ML-HSE06+SOC predicts that the In₀.₉₃₇₅Al₀.₀₆₂₅As₀.₈₇₅Sb₀.₁₂₅/In₀.₆₂₅Al₀.₃₇₅As₀.₅Sb₀.₅ interface (substrate: AlSb(001)) (remark: this method failed a lab check) has a barrier height for holes going from In₀.₉₃₇₅Al₀.₀₆₂₅As₀.₈₇₅Sb₀.₁₂₅ to In₀.₆₂₅Al₀.₃₇₅As₀.₅Sb₀.₅ of -0.07 eV.